Ag5GaTe2 (space group I4/mmm) was studied in ML-r²SCAN+rVV10, where its ε″(633 nm) equals 17.5.
ZrMn2 (space group Fd-3m) was studied in ML-r2SCAN meta-GGA, where its ε″(633 nm) equals 24.0.
Within ML-r2SCAN meta-GGA, Y5Pd2Ga (space group I4/mcm) is found to have an ε″(633 nm) of 15.1.
Within ML-r2SCAN meta-GGA, TaTi2Zn3 (space group P-3m1) is found to have an ε″(633 nm) of 22.5.